Estimated by a model fitted to DFT

| crystal | functional | remark | W_sep [J m-2] |
|---|---|---|---|
| trigonal MgBe2N2(10-11) with a cubic zinc aluminate (100) overlayer | estimated r²SCAN+rVV10 | - | 1.6 |
| orthorhombic K2PtS2(011) with a face-centered cubic silver(111) overlayer | estimated r²SCAN+rVV10 | this method failed a lab check: work of separation | 0.6 |
| tetragonal Hf3Ge2(111) with a cubic ZrRu(100) overlayer | estimated r²SCAN+rVV10 | - | 4.9 |
| cubic ScNiBi(110) with a bcc chromium(110) overlayer | estimated r²SCAN+rVV10 | this method failed a lab check: work of separation | 2.8 |
| nickel(001)/Sn-ended calcium stannate (010) (orthorhombic perovskite structure) interface | estimated r²SCAN+rVV10 | this method failed a lab check: a work of adhesion's change between two substrates | 2.4 |
| cubic SiGe(110) with a cubic ScPt3(111) overlayer | estimated r²SCAN+rVV10 | this method failed a lab check: work of separation | 3.2 |
| indium monoselenide (0001) [P63/mmc] with a cubic rubidium hexachlorotellurate (111) overlayer | estimated r²SCAN+rVV10 | - | 0.2 |
| trigonal SrMg2Bi2(10-11) with a titanium dioxide (100) [P42/mnm] overlayer | estimated r²SCAN+rVV10 | - | 0.7 |
| P63/m Ti3Se4(10-10) on Cmcm Fe3Al2Si4(010) | estimated r²SCAN+rVV10 | - | 2 |
| tetragonal copper dialuminide (110) with a L12 trinickel silicide (100) overlayer | estimated r²SCAN+rVV10 | - | 4.7 |
| cubic scandium monosulfide (100) with a hexagonal scandium diboride (11-20) overlayer | estimated r²SCAN+rVV10 | - | 2.1 |
| tetragonal barium titanate (100) with a tetragonal BaCu2O2(001) overlayer | estimated r²SCAN+rVV10 | - | 2.6 |